CaNiSnN (P4/nmm) was studied in ML-r²SCAN, where its bulk modulus equals 89 GPa.
Within ML-r²SCAN, a (110)-oriented Ba3Li6Bi4B2Pb3O21 surface (I-42m) (from the bulk band edges) is found to have an ionization energy of 5.0 eV.
Si3PbN (Pm-3m) was studied in ML-r²SCAN, where its shear modulus equals 48 GPa.
GdAl7Si16O40(O2)4 (P1) was studied in ML-r²SCAN+rVV10, where its shear modulus equals 37 GPa.
the LaLu0.75Sc0.25O3/strontium hafnate heterojunction on KNbO3(001) was studied in an ML model of a dielectric-dependent hybrid with spin–orbit coupling (remark: this method failed a lab check), where its hole barrier from the first layer into the second equals 1.0 eV.
Within ML-HSE06, Li2AlCu2B3Te8 (Pmmm) is found to have an estimated band gap of 1.6 eV.
Ba2CeS4 (Pbam) was studied in ML-r²SCAN+rVV10, where its mean lattice thermal conductivity with one isotope of each element at 300 K by the Boltzmann equation in r2SCAN equals 3.2 W/(m K).
Within ML-r²SCAN, TbRh3Sn2 (R-3m) is found to have a bulk modulus of 151 GPa.
Within ML-r²SCAN, Zr2In2Ga3Te4Pd3 (R-3m) is found to have a plasma frequency of 2.7 eV.
CdCr2O4 (Fd-3m) was studied in ML-HSE06, where its electronic permittivity equals 4.5.
Within ML-r²SCAN, Mg3ZrO5 (Pmma) (300 K) is found to have an isotopically pure lattice thermal conductivity of 7 W/(m K).
Within ML-HSE06, RbHg2Br5 (P21/m) is found to have an estimated band gap of 3.0 eV.